These calculated values have been blurred a little, so none is exact

formula  symmetry  system  functional  reaction energy gain for Al_Si(0) + Zr_Si(0) → Al_Si–Zr_Si(0) [eV]
α-quartz SiO2  P3221  Al on Si's site next to Zr on Si's site  approximate HSE06  0.33